These calculated values have been blurred a little, so none is exact

Crystal, System, Functional, Binding energy in the neutral charge state [eV]
zinc-blende GaAs, nearest-neighbour configuration of Cu at a site normally held by Ga and O on the As sublattice, approximate HSE06, 2